F-43m ZnS(110) on R-3m RbYS2(10-11) was studied in ML-r²SCAN+rVV10 with HSE06 band edges, where its valence-band offset (ZnS minus RbYS₂) equals -0.2 eV.
Within ML-r²SCAN+rVV10 with HSE06 band edges, P42/nmc ZrO2(101) on I-42d CaGeN2(110), fit 2 is found to have a valence-band offset (ZrO₂ minus CaGeN₂) of -2.0 eV.
a Ge₄As₂Te₇(0001)/PbS(100) heterostructure, fit 2 was studied in ML-r²SCAN+rVV10 with HSE06 band edges, where its valence-band offset (Ge₄As₂Te₇ minus PbS) equals 0.1 eV.
Within ML-r²SCAN+rVV10 with HSE06 band edges, a CuScS₂(112̄0)/NaInSe₂(011̄2) heterostructure is found to have a valence-band offset (CuScS₂ minus NaInSe₂) of 1.1 eV.
Pnma NdRhO3(100) on Cmcm Ta3N5(001) was studied in ML-r²SCAN+rVV10 with HSE06 band edges (remark: 4f levels left out), where its valence-band offset (NdRhO₃ minus Ta₃N₅) equals -0.2 eV.
a HfSiO₄(101)/Bi₂GeO₅(110) heterostructure was studied in ML-r²SCAN+rVV10 with HSE06 band edges, where its valence-band offset (HfSiO₄ minus Bi₂GeO₅) equals -0.6 eV.
a MoO₃(100)/BeSiN₂(100) heterostructure was studied in ML-r²SCAN+rVV10 with HSE06 band edges, where its valence-band offset (MoO₃ minus BeSiN₂) equals -1.3 eV.
a ZnGeN₂(010)/SnO(001) heterostructure was studied in ML-r²SCAN+rVV10 with HSE06 band edges, where its valence-band offset (ZnGeN₂ minus SnO) equals -1.4 eV.